# Approximate values from a learned model for known or invented materials (not simulated directly)

When the Al₀.₇₅Ga₀.₂₅As–InAs heterointerface on a (001) GaSb substrate is calculated with ML-HSE06 with spin–orbit coupling (remark: this method failed a lab check), the conduction-band offset (InAs minus Al₀.₇₅Ga₀.₂₅As) is -0.80 eV.

When the ZrTe₂/ML SnS₂ junction is calculated with ML-r2SCAN+rVV10 with HSE06 band edges (remark: this method failed a lab check), the electron barrier height is 0.28 eV.